Estimated by a model fitted to DFT

crystal  method  remark  W_sep [J m-2]
hexagonal NbN (10-10) on top of orthorhombic Ru2Si (010)  estimated r2SCAN+rVV10  -  3.03
hexagonal C (0001) on top of MAX-phase Ti2GaN (0001)  estimated r2SCAN+rVV10  -  2.18
fcc Al (110) on top of cubic HfW2 (100)  estimated r2SCAN+rVV10  -  4.66
Pnnm Ti2Se(010) on Pm-3m TmMg(110)  estimated r2SCAN+rVV10  -  2.51
hexagonal Ti3Se4 (11-20) on top of hexagonal ZrB2 (11-20)  estimated r2SCAN+rVV10  -  1.43
bcc Nb (110) on top of cubic LaRu2 (100)  estimated r2SCAN+rVV10  -  4.01
Sb(0001) on B-ended TiB2(0001) (aluminium diboride structure)  estimated r2SCAN+rVV10  this method has passed no lab check, and failed one on pairs that react  1.4
hexagonal Pt2Si3 (0001) on top of tetragonal TeO2 (110)  estimated r2SCAN+rVV10  this method failed a lab check: work of separation  2.01
Fm-3m CoSi2(111) on Pbam Ru5Si3(010)  estimated r2SCAN+rVV10  -  3.72
Fm-3m KBr(100) on Fm-3m CaSe(100)  estimated r2SCAN+rVV10  -  0.23
bcc Ta (100) on top of hexagonal Ho (10-11)  estimated r2SCAN+rVV10  -  3.33
Pbcn V2C(110) on C2/c LiTa3O8(110)  estimated r2SCAN+rVV10  this method failed a lab check: work of separation  2.73